Approximate values: calculated results with some random noise added.

With approximate r2SCAN meta-GGA, the valence band offset (In0.25Ga0.75As less GaAs) for the interface of In0.25Ga0.75As on GaAs(001) is -0.14 eV.
For the In0.5Ga0.5P/GaAs(001) interface, we find the approximate r2SCAN meta-GGA valence band offset (In0.5Ga0.5P less GaAs) to be about -0.03 eV.
With exchange and correlation described by approximate r2SCAN meta-GGA, the valence band offset (Al0.25Ga0.75N less GaN) for the Al0.25Ga0.75N/GaN(0001) interface is -0.30 eV.
The approximate HSE06 hybrid DFT result for the valence band offset (Ge less Si) of the interface between Ge and the Si(111) substrate is about 0.88 eV.
For the valence band offset (Si0.75Ge0.25 less Si) of the heterojunction formed by Si0.75Ge0.25 on (110)-oriented Si (remark: the alloy is an ordered stand-in), approximate HSE06 hybrid DFT yields 0.2 eV.
The entry for the interface of Ge on Si0.25Ge0.75(001) (remark: the alloy is an ordered stand-in) records the approximate r2SCAN meta-GGA valence band offset (Ge less Si0.25Ge0.75) as 0.0 eV.
As for the interface of In0.25Ga0.75As on GaAs(001), the valence band offset (In0.25Ga0.75As less GaAs) with approximate HSE06 hybrid DFT comes out at about 0.17 eV.
Approximate r2SCAN meta-GGA | the interface between Ge and the Si(001) substrate | valence band offset (Ge less Si) | about 0.82 eV
Here the valence band offset (AlAs less GaAs) for the AlAs/GaAs(001) interface is given by approximate HSE06 hybrid DFT as -0.42 eV.
Question: For the heterojunction formed by Si0.5Ge0.5 on (001)-oriented Ge (remark: the alloy is an ordered stand-in), what is the valence band offset (Si0.5Ge0.5 less Ge) in approximate r2SCAN meta-GGA? Answer: about 0.01 eV.
The approximate HSE06 hybrid DFT functional places the valence band offset (In0.5Ga0.5P less GaAs) for the In0.5Ga0.5P/GaAs(001) interface at -0.51 eV.
For a system consisting of the heterojunction formed by GaAs on (001)-oriented Ge, the approximate HSE06 hybrid DFT valence band offset (GaAs less Ge) is about -0.8 eV.
At the approximate HSE06 hybrid DFT level, the valence band offset (Si0.75Ge0.25 less Si) for the heterojunction formed by Si0.75Ge0.25 on (110)-oriented Si (remark: the alloy is an ordered stand-in) is 0.04 eV.
Checked the approximate r2SCAN meta-GGA valence band offset (Si0.5Ge0.5 less Si) for the interface of Si0.5Ge0.5 on Si(001) (remark: the alloy is an ordered stand-in) and got 0.2 eV.
The short answer is that the approximate r2SCAN meta-GGA valence band offset (AlN less GaN) for the AlN/GaN(0001) interface is about -0.3 eV.
